ML-HSE06 predicts that Sr4Zr16CoNi (space group C2/m, no. 12) has a predicted band gap of 0.00 eV.